Estimated by a model fitted to DFT

| formula | method | remark | work of separation [J/m²] |
|---|---|---|---|
| I4/mmm TiAl3(101) on Fm-3m KF(100) | ML-predicted r²SCAN+rVV10 | this method failed a lab check: work of separation | 0.53 |
| AgMg(110)/Ti-terminated Ti2AlC(0001) | ML-predicted r²SCAN+rVV10 | this method has passed no lab check, and failed one on pairs that react | 3.15 |
| cubic CsPbBr3(100)/Li3NbO4(100) stack | ML-predicted r²SCAN+rVV10 | - | 0.44 |
| Li(111)/LaCu2(0001) stack | ML-predicted r²SCAN+rVV10 | - | 1.99 |
| Nb5Se4(110)/YPt3(110) stack | ML-predicted r²SCAN+rVV10 | - | 2.38 |
| Fddd TiGe2(111) on Pm-3m TlCl(110) | ML-predicted r²SCAN+rVV10 | this method failed a lab check: work of separation | 0.38 |
| P6/mmm YGa2(0001) on P63/mmc Sr(0001) | ML-predicted r²SCAN+rVV10 | - | 2.19 |
| P4/nmm ZrSiSe(001) on Fm-3m CoSi2(110) | ML-predicted r²SCAN+rVV10 | - | 0.98 |
| MgSiN2(100)/BaAgSb(10-12) stack | ML-predicted r²SCAN+rVV10 | - | 1.39 |
| Ir(110)/Bi(0001) stack | ML-predicted r²SCAN+rVV10 | - | 2.67 |
| P4/mbm Mo3B2(110) on Pmn21 Te2SO7(110) | ML-predicted r²SCAN+rVV10 | this method failed a lab check: work of separation | 2.44 |
| KBiS2(10-14)/ThS2(100) stack | ML-predicted r²SCAN+rVV10 | - | 0.41 |
| Pb(001)/MoC(10−11) | ML-predicted r²SCAN+rVV10 | this method has passed no lab check, and failed one on pairs that react | 1.8 |
| AgInTe2(110)/RuSi(110) stack | ML-predicted r²SCAN+rVV10 | - | 1.63 |
| Ta2AlC(0001)/As2Te3(100) stack | ML-predicted r²SCAN+rVV10 | this method failed a lab check: work of separation | 3.01 |
| B13C2(0001)/LiPd(10-11) stack | ML-predicted r²SCAN+rVV10 | - | 3.55 |
| Cs2ZrCl6(110)/RuIn3(101) stack | ML-predicted r²SCAN+rVV10 | - | 0.48 |
| NiAl(110)/InAs(110) stack | ML-predicted r²SCAN+rVV10 | this method failed a lab check: work of separation | 1.32 |
| Pb(111)/VB(111) | ML-predicted r²SCAN+rVV10 | this method has passed no lab check, and failed one on pairs that react | 1.72 |
| InTaO4(110)/CdF2(110) stack | ML-predicted r²SCAN+rVV10 | - | 1.98 |
| Ir3Si(001)/CdAs2O6(10-10) stack | ML-predicted r²SCAN+rVV10 | this method failed a lab check: work of separation | 2.47 |
| PtSi(100)/PdGe(011) stack | ML-predicted r²SCAN+rVV10 | - | 2.79 |
| La(111)/Sc2Si2O7(110) | ML-predicted r²SCAN+rVV10 | this method failed a lab check: a work of adhesion's change between two substrates | 1.25 |
| Rh2P(111)/SrGa4(101) stack | ML-predicted r²SCAN+rVV10 | - | 2.33 |